ML-r²SCAN+rVV10 predicts that the 1L WSi2N4/Ta2Se interface has a unrelaxed work of separation of 0.3 J/m².
ML-r²SCAN+rVV10 predicts that the 1L ZrNCl/Pb(111) interface has a unrelaxed work of separation of 0.3 J/m².
ML-r²SCAN+rVV10 gives the 1L MoSSe (S side down)/IrTe2 interface a unrelaxed work of separation of 0.3 J/m².
ML-r²SCAN+rVV10 gives the 1L PdSe2/Ru(0001) interface a unrelaxed work of separation of 3.4 J/m².
ML-r²SCAN+rVV10 predicts that the 1L SnS/TiC(100) interface has a unrelaxed work of separation of 0.7 J/m².
ML-r²SCAN+rVV10 predicts that monolayer WSSe (S side down) on PdTe2 has a unrelaxed work of separation of 0.3 J/m².
ML-r²SCAN+rVV10 predicts that monolayer Bi2Se3 on TaSe2 has a unrelaxed work of separation of 0.3 J/m².
ML-r²SCAN+rVV10 predicts that the 1L SnS2/Os(0001) interface has a unrelaxed work of separation of 5.9 J/m².
ML-r²SCAN+rVV10 gives the 1L PbI2/Ir(111) interface a unrelaxed work of separation of 0.4 J/m².
ML-r²SCAN+rVV10 gives the 1L SnSe2/Ti3C2Cl2 interface a unrelaxed work of separation of 0.2 J/m².
ML-r²SCAN+rVV10 gives the 1L PtSe2/ZrSiTe interface a unrelaxed work of separation of 0.3 J/m².
ML-r²SCAN+rVV10 predicts that the 1L SnSe2/Ga(010) interface has a unrelaxed work of separation of 4.6 J/m².
ML-r²SCAN+rVV10 predicts that the 1L BiOBr/TaN(110) interface has a unrelaxed work of separation of 1.6 J/m².
ML-r²SCAN+rVV10 predicts that monolayer GeS on TaSe2 has a unrelaxed work of separation of 0.3 J/m².
ML-r²SCAN+rVV10 predicts that the 1L BiOCl/Pb(100) interface has a unrelaxed work of separation of 0.3 J/m².
ML-r²SCAN+rVV10 predicts that the 1L PdSe2/NiSi2(110) interface has a unrelaxed work of separation of 1.5 J/m².
ML-r²SCAN+rVV10 predicts that the 1L WSe2/TaSe2 interface has a unrelaxed work of separation of 0.3 J/m².
ML-r²SCAN+rVV10 predicts that the 1L SnS2/Re(0001) interface has a unrelaxed work of separation of 6.5 J/m².
ML-r²SCAN+rVV10 gives the 1L MoSi2N4/NiTe2 interface a unrelaxed work of separation of 0.3 J/m².
ML-r²SCAN+rVV10 predicts that the 1L Bi2Te3/As(01-12) interface has a unrelaxed work of separation of 0.3 J/m².
ML-r²SCAN+rVV10 gives the 1L ZrS2/Ir(111) interface a unrelaxed work of separation of 1.7 J/m².
ML-r²SCAN+rVV10 gives monolayer BiOI on AuAl2(111) a unrelaxed work of separation of 0.3 J/m².
ML-r²SCAN+rVV10 gives the 1L PbI2/Co(0001) interface a unrelaxed work of separation of 0.6 J/m².